- Ga2MoO5 (space group Pnnm), (310) surface, from the bulk band edges: ML-HSE06 hybrid DFT ionization energy 6.54 eV
- (1 1 0) tetragonal CdInGaSe4 surface (space group I-4), from the bulk band edges: ML-HSE06 hybrid DFT ionization energy 6.58 eV
- Sr2LaTaO6 (space group P63/m), (21-31) surface, from the bulk band edges: ML-r2SCAN meta-GGA ionization energy 5.56 eV
- (1 0 0) tetragonal CaRa3Ti4O12 surface (space group I4mm), from the bulk band edges: ML-HSE06 hybrid DFT ionization energy 5.89 eV
- HfZrSe4 (space group P-1), (001) surface, from the bulk band edges: ML-r2SCAN meta-GGA ionization energy 5.89 eV
- (10-11) trigonal Ba3Sr9Sb16 surface (space group P3m1), from the bulk band edges: ML-r²SCAN+rVV10 ionization energy 3.83 eV
- (1 0 0) monoclinic Cu2HfS3 surface (space group P21/m), from the bulk band edges: ML-HSE06 hybrid DFT ionization energy 5.69 eV
- (0 0 1) orthorhombic YCuSnSe2S surface (space group Cmcm), from the bulk band edges: ML-r²SCAN+rVV10 ionization energy 5.04 eV
- CdZrO3 (space group R-3), (41-50) surface, from the bulk band edges: ML-HSE06 hybrid DFT ionization energy 7.79 eV
- Zr2N2O (space group P-3m1), (10-10) surface, from the bulk band edges: ML-HSE06 hybrid DFT ionization energy 5.43 eV
- triclinic BiNiO(NbO4) (space group P-1), (0 1 0) surface plane, from the bulk band edges: ML-r²SCAN+U ionization energy 6.67 eV
- (1 1 -1) monoclinic KTa(AsO4)2 surface (space group C2/m), from the bulk band edges: ML-HSE06 hybrid DFT ionization energy 9.18 eV
- NiV2O6 (space group Pnma), (001) surface, from the bulk band edges: ML-HSE06 hybrid DFT ionization energy 8.55 eV
- (1 0 1) orthorhombic CsHAl2O5 surface (space group Pnma), from the bulk band edges: ML-HSE06 hybrid DFT ionization energy 6.52 eV
- (0 1 0) orthorhombic PbSc2S4 surface (space group Pnma), from the bulk band edges: ML-HSE06 hybrid DFT ionization energy 6.10 eV
- (1 1 1) cubic Rb2PtBr6 surface (space group Fm-3m), from the bulk band edges: ML-r²SCAN+rVV10 ionization energy 6.36 eV
- (0 0 1) tetragonal Ac4GeS7 surface (space group P42/ncm), from the bulk band edges: ML-HSE06 hybrid DFT ionization energy 5.47 eV
- (10-17) rhombohedral C12H18 surface (space group R-3), from the bulk band edges: ML-HSE06 hybrid DFT ionization energy 6.09 eV
- (1 1 1) orthorhombic ScOsH5 surface (space group Cmcm), from the bulk band edges: ML-HSE06 hybrid DFT ionization energy 5.42 eV
- (0 0 1) orthorhombic GeO2 surface (space group Pbcn), from the bulk band edges: ML-HSE06 hybrid DFT ionization energy 9.31 eV
- TiRu2O6 (space group Pnnm), (011) surface, from the bulk band edges: ML-r²SCAN+U ionization energy 6.02 eV
- (0 0 1) tetragonal MgHg2CdTe4 surface (space group I-42m), from the bulk band edges: ML-HSE06 hybrid DFT ionization energy 5.56 eV
- (0 1 0) monoclinic Ba2FeO4 surface (space group P21/c), from the bulk band edges: ML-r²SCAN+U ionization energy 3.89 eV
- Ag2Al2SeS3 (space group C2), (021) surface, from the bulk band edges: ML-HSE06 hybrid DFT ionization energy 6.69 eV